# A fitted model's guesses for materials that may not exist

Calculations on MgY2Nb in No. 123 with ML-r2SCAN yield a resistivity scaling figure of merit ρλ for the best axis of 13.0 ×10⁻¹⁶ Ω m².
Calculations on HfVB4 in No. 191 with ML-r2SCAN yield a resistivity scaling figure of merit ρλ for the best axis of 9.3 ×10⁻¹⁶ Ω m².
Calculations on Sr2NiPtIn4 in No. 38 with ML-r2SCAN yield a resistivity scaling figure of merit ρλ for the best axis of 16.3 ×10⁻¹⁶ Ω m².
Calculations on Sr4Mg3Zn5TcGe7 in No. 1 with ML-r2SCAN yield a resistivity scaling figure of merit ρλ for the best axis of 40.9 ×10⁻¹⁶ Ω m².